Machine-learned estimates follow: all values approximate what the named method would give, and none is a calculation or measurement. Some random noise has been added.

Surrogate HSE06 puts the neutral-pair binding energy for H substituting for O and Cu substituting for Ge in adjacent positions in the GeO2 (P42/mnm) lattice at 1.6 eV.
With exchange and correlation described by surrogate HSE06, the association energy (energy released on pairing, with all species neutral) for the 1NN complex of O at an interstitial site with Na on the B sublattice in bulk hexagonal BN is about 2.30 eV.
Note that the surrogate r2SCAN segregation energy (dopant energy at the best interface site minus that inside the semiconductor) for a single Ru interstitial at the interface between Mo8P5 and Si(111) (remark: an idealized interface) is -1.5 eV.
Entry for the Al-on-Si substitution at the junction of TiPt3 and Si(110) (remark: an idealized interface): surrogate r2SCAN interfacial dopant segregation energy = -2.3 eV.
For the nearest-neighbour configuration of Fe substituting for Si and substitutional Sc on the Si site in SiGe (F-43m) (remark: all defects neutral), the pair binding energy at the surrogate HSE06 level of theory is 0.37 eV.
What does surrogate r2SCAN give for the energy of segregation (dopant at the optimal interface site minus dopant in the semiconductor) of an interstitial F atom at the boundary between Ge(001) and a film of TiN (remark: an idealized interface)? -2.78 eV.
Q: What is the surrogate r2SCAN segregation energy (minimum dopant energy over interface sites minus its energy within the semiconductor) for the ErAs (rock salt)/Si(001) interface with a single O interstitial (remark: an idealized interface)? A: -1.93 eV.
The surrogate r2SCAN functional places the bulk-to-interface transfer energy (dopant energy at the best interface site minus that in the semiconductor) for NbS on Si(001) with a single N interstitial at the interface (remark: an idealized interface) at about -1.75 eV.
For Zn on the Si sublattice at the boundary between Si(110) and a film of Zr3Au (relaxed from COD 1510331) (remark: an idealized interface), we find the surrogate r2SCAN segregation energy (energy change on moving the dopant from inside the semiconductor to its most stable interface site) to be -1.88 eV.
The surrogate r2SCAN value of the interface segregation energy (referenced to the dopant inside the semiconductor, negative if the best interface site attracts it) for interstitial Hf at the plane of contact between ZrGe and Si(111) (remark: an idealized interface) is about -1.9 eV.
